Neural-network predictions (not simulated directly)

Crystal & Space group & Theory & ΔE$_{f}$ [eV atom⁻¹] \\
\hline
Sc$_{3}$Au$_{2}$In & #123 & ML-r²SCAN & -0.74 \\